Estimates, from a fitted model

Columns: ML-estimated Debye characteristic temperature [K]; ML-estimated compression modulus [GPa]; ML-estimated enthalpy of formation [eV/atom]; ML-estimated heat conductivity [W/mK]
Te0.47Se0.53, 156 18.5 -0.03 1.71
Cs3NaTl4, 105 14.3 -0.26 0.453
NiRe2O7.2S0.8 (P-3m1), 319 78 -1.48 4.09
KLi2As, 317 22.2 -0.67 3.19
Cs2Pd3Se4, 126 19.6 -0.78 1.15
DyMn2Si2, 447 114 -0.59 18.5
EuFe6, 327 104 0.01 15.5
Li6CoSe4, 307 37.9 -1.20 2.32
Si2Ag, 350 87 0.09 10.7
Rb0.04Tl1.96O, 122 26.4 -0.60 1.27
MgSb, 248 42.1 -0.37 2.90
As2W3N15O15, 235 19.8 -0.61 1.98
MgSnP2, 346 63 -0.42 7.8
Ce4Ir7Sn6, 230 130 -0.79 2.57
Nb3GaC2, 540 218 -0.64 13.6
LaAl3Ru, 347 98 -0.63 6.9
LaTl2Co, 160 64 -0.26 6.8
Mo0.94Zr0.06B2, 778 289 -0.45 60
La3Dy3Al9Ir, 326 78 -0.59 8.5
CeP2Ru2 (I4/mmm), 353 115 -1.08 10.2
ZrCuSi, 461 141 -0.71 17.6
Mo5P1.3B1.7, 480 280 -0.42 22.0
SrMoSi3 (P63/mmc), 444 105 -0.43 4.25
HfNbV, 208 129 -0.06 14.9
Ca10Zr3Fe3Ge9, 329 67 -0.64 1.92
SrCu2Sb0.3As1.7, 229 63 -0.58 12.3
Ho8.5RuAl4.5, 250 66 -0.44 1.33
Ba3Al6Cd2In6O23, 388 120 -2.62 2.77
LaNb4P12, 523 138 -0.75 4.86
Fe2B0.96O0.04, 605 227 -0.24 24.1
Li0.88Pt3N3.5O0.5, 284 157 0.04 11.2
TiGa (Pnma), 449 118 -0.48 24.6